Surrogate-model predictions

Compound & Method & Remark & Work of separation per unit area [J/m²] \\
\hline
Ba$_{2}$CaWO$_{6}$(001) grown on ZnSe(100) & ML-estimated r2SCAN+rVV10 & - & 1.32 \\
Fm-3m Ag(100) on R-3m Ca2AsI(10-14) & ML-estimated r2SCAN+rVV10 & this method failed a lab check: work of separation & 0.92 \\